Predictions of a model fitted to DFT (not calculations).

ML-DFT (r2SCAN) run on FePd5Sn [P4/mmm] finished: magnetization M = 0.06 μB/atom
ML-HSEsol run on HfSbO3 [P2_1/c] finished: magnetization M = 0.00 μB/atom
ML-DFT (r2SCAN) run on Zr6N5 [P6_3/mcm] finished: magnetization M = 0.00 μB/atom
ML-DFT (r2SCAN) run on Ho3Cu3GeSi2 [Amm2] (remark: 4f moments left out) finished: magnetization M = 0.00 μB/atom
ML-DFT (r2SCAN) run on RhGa6Co5 [Immm] finished: magnetization M = 0.00 μB/atom
ML-DFT (r2SCAN) run on Pr3Co3Ga [P3m1] (remark: 4f moments left out) finished: magnetization M = 0.00 μB/atom
ML-DFT (r2SCAN) run on SrMgW(AsO4)2 [P-1] finished: magnetization M = 0.00 μB/atom
ML-r2SCAN+rVV10 run on CaGaAlTe4 [P4/nbm] finished: magnetization M = 0.00 μB/atom